The following values are all machine-learning estimates of the named functional's results, rather than calculations or measurements. Some random noise has been added.

The work of separation that ML-estimated r²SCAN+rVV10 assigns to a film of Sb (0001) on Hf-terminated aluminium diboride-structured HfB2 (0001) with an amount of silicon equivalent to 1.43 ML at the interface (remark: this method has passed no lab check, and failed one on pairs that react) is 0.8 J m⁻².
For the ($\mathrm{Mo_{i}}$–$\mathrm{Bi_{O}}$) defect complex in Si$_{2}$N$_{2}$O (Cmc2$_{1}$, orthorhombic), the binding energy of the complex for neutral defects (isolated defects minus complex) expected from ML-estimated HSE06 is about 4.15 eV.
Note that the ML-estimated HSE06 binding energy (positive if they attract) (between neutral defects) for a defect pair of a bromine atom occupying an oxygen lattice site and vanadium in an interstitial position in anatase TiO2 (No. 141) is -0.5 eV.
The ML-estimated r²SCAN+rVV10 number for the relaxed adhesion energy (work per area to split the interface, minimized over which surface keeps the impurity) of a layer of K (110) on a substrate of calcium hexaboride-structured YB6 (111) with 9.7 atoms/nm² of nitrogen sandwiched between them (remark: this method has passed no lab check, and failed one on pairs that react) is 1.6 J m⁻².
For an extra tantalum atom between lattice sites at the buried interface of Sc0.9Si0.1O1.55-covered Ge (001) (remark: an idealized interface; a learned potential made the glass), the ML-estimated r²SCAN segregation energy (negative when the best interface site is more stable than a site inside the semiconductor) is -6.6 eV.
